The numbers that follow are not calculations or measurements: all are machine-learned estimates of what the specified method would give. Some random noise has been added.

Estimated hybrid DFT (HSE06) total binding energy (fully separated minus clustered, neutral charge states throughout) for a monovacancy with two In and two Bi substituted in its first shell in diamond-cubic germanium (Fd-3m, No. 227): 4.76 eV.
System: La incorporated on the Ge sublattice adjacent to Ni incorporated on the Si sublattice in zincblende SiGe (atomically ordered alloy); functional: estimated hybrid DFT (HSE06); pair binding energy (neutral pair from neutral constituents, energy released on pairing): 2.0 eV.
Here the binding energy (positive if they attract) (between neutral defects) for the Fe_i-Ni_Si associate in Si is given by estimated hybrid DFT (HSE06) as 2.1 eV.
When an Al–Co defect pair (Al_{i}–Co_{Si}) in zinc-blende SiGe (an ordered alloy) is treated with estimated hybrid DFT (HSE06), the binding energy (positive if they attract) (between neutral defects) is 2.7 eV.
The estimated hybrid DFT (HSE06) data give the binding energy of the complex (neutral pair from neutral constituents, > 0 is attractive) for an interstitial chromium atom adjacent to a substitutional chromium impurity at the germanium site in zincblende Si0.5Ge0.5 (F-43m, ordered alloy) as about 2.8 eV.
Applied to the complex formed when one Li atom in an interstitial position joins the dopant-decorated vacancy As4V in diamond-cubic Ge, estimated hybrid DFT (HSE06) gives the interstitial detachment energy (cost of moving the added interstitial far from the cluster, all species neutral) as 2.3 eV.
Question: For interstitial Li attached to a cluster of one Si substituted next to a vacancy in germanium, what is the interstitial trapping energy (energy before capture minus energy after, neutral charge states throughout) in estimated hybrid DFT (HSE06)? Answer: about 1.4 eV.
What does estimated hybrid DFT (HSE06) give for the pair binding energy (neutral pair from neutral constituents, > 0 is attractive) of the Sr–Pt complex (Sr_Si–Pt_Si) in diamond cubic silicon? 1.5 eV.
With estimated hybrid DFT (HSE06), the association energy (> 0 is attractive) for neutral defects for a defect pair of a Cu interstitial defect and Mg incorporated on the Ge sublattice in zinc-blende SiGe (an ordered alloy) is about 1.94 eV.
For the Te_Si–Bi_Si complex in diamond cubic elemental silicon (Fd-3m), the estimated hybrid DFT (HSE06) binding energy (neutral pair from neutral constituents, isolated defects minus complex) is 0.71 eV.
The estimated hybrid DFT (HSE06) value of the binding energy (positive if they attract) (between neutral defects) for a complex of a substitutional Ga impurity at the Ge site and a substitutional Pd impurity at the Si site (GaGe–PdSi) in zinc-blende SiGe (an ordered alloy) is about 0.4 eV.
As for a silver–sodium defect pair (Ag$_{i}$–Na$_{Si}$) in zinc-blende Si$_{0.5}$Ge$_{0.5}$ (an ordered alloy), the complex binding energy (neutral pair from neutral constituents, isolated defects minus complex) with estimated hybrid DFT (HSE06) comes out at about 3.0 eV.
The entry for O on Ge's site next to interstitial Zn in zinc-blende SiGe (F-43m, an ordered alloy) records the estimated hybrid DFT (HSE06) binding energy (positive if they attract) (between neutral defects) as 2.7 eV.
In the case of an extra Ag atom between lattice sites bound to the vacancy-centred P2V cluster in Si, the sequential binding energy (energy with which the preformed neutral cluster holds one further neutral interstitial) from estimated hybrid DFT (HSE06) is 4.34 eV.
The predicted binding energy (positive if they attract) (between neutral defects) for the W(Si)–Mn(Si) complex in Si, using estimated hybrid DFT (HSE06), is 1.8 eV.
The estimated hybrid DFT (HSE06) result for the binding energy Eb (neutral defects, positive if bound) of the tantalum–tantalum complex (Ta_{Si}–Ta_{Si}) in diamond cubic silicon (Fd3̄m) is 2.5 eV.
